Estimates, from a fitted model

Columns: ML-estimated transverse sound velocity [km/s]; ML-estimated bulk modulus [GPa]
Mg$_3$Er$_2$Si$_3$O$_{12}$ 4.0, 141
Na$_{0.968}$Ca$_{0.032}$Al$_{0.94}$Mg$_{0.06}$Si$_2$O$_6$ 5.0, 136
Sr9Ho2Al9P17 3.2, 61
La3Fe5S12 2.4, 55
Mn2Rh 3.0, 132
Ni$_3$Ga$_2$(SiSe$_4$)$_3$ 2.1, 44.2
In$_2$BiAs 1.7, 51
CaFe2As1.83P0.17 2.3, 66
Rh$_{0.1365}$Ir$_{0.7735}$Se$_2$ 2.2, 116
Zr$_5$Ce$_3$ 1.8, 53
cubic HfNiSb [F$\bar{4}$3m, #216] 2.4, 130
Rb$_3$Sm$_2$F$_9$ 2.0, 35.8
orthorhombic HfNi$_2$O$_4$ [Pnma, #62] 3.3, 185
Na$_{0.968}$Sr$_{0.032}$Al$_{0.968}$Mg$_{0.032}$Si$_2$O$_6$ 5.0, 136
monoclinic scandium(III) bromide (ScBr$_3$) [P2$_1$/c, #14] 1.6, 15.2
Ge2V 3.7, 135
PrCl3O9 2.0, 31.8
Mn$_2$P$_{12}$W 4.9, 144
Cr$_3$B 4.8, 250
SrSb 2.1, 38.0
hexagonal ZrTiOs [P6$_3$/mmc, #194] 2.4, 187
Zr$_{1.0864}$Hf$_{0.0336}$Ir$_{0.98}$Sb$_{0.9}$ 2.5, 160
monoclinic Zr$_2$Co$_2$C$_3$ [C2/m, #12] 3.9, 216
RbErSbRh 1.6, 44.9